Surrogate-model predictions

* film of rhombohedral B$_{13}$C$_{2}$(01$\bar{1}$2) on hexagonal Ho(10$\bar{1}$0): surrogate r2SCAN+rVV10 separation work 4.18 J m-2
* film of tetragonal TaTe$_{4}$(110) on tetragonal TiGa$_{3}$(001): surrogate r2SCAN+rVV10 separation work 1.15 J m-2
* C2/m CoGe(001) on P63/mmc Ta2GaC(0001): surrogate r2SCAN+rVV10 separation work 4.5 J m-2
* film of α-MoB(001) on tetragonal Cu$_{2}$ZnSiTe$_{4}$(001): surrogate r2SCAN+rVV10 (remark: this method failed a lab check: work of separation) separation work 1.49 J m-2
* film of anti-Ruddlesden-Popper Ca$_{4}$P$_{2}$O(101) on trigonal BeF$_{2}$(10$\bar{1}$0): surrogate r2SCAN+rVV10 separation work 1.13 J m-2
* P63/mmc Ru2B3(10-12) on Fm-3m RbF(100): surrogate r2SCAN+rVV10 (remark: this method failed a lab check: work of separation) separation work 0.54 J m-2
* film of tetragonal Zr$_{9}$S$_{2}$(101) on orthorhombic Cu$_{3}$Sn(100): surrogate r2SCAN+rVV10 separation work 3.01 J m-2
* film of tetragonal WSi$_{2}$(101) on L12 ThRh$_{3}$(100): surrogate r2SCAN+rVV10 separation work 5.12 J m-2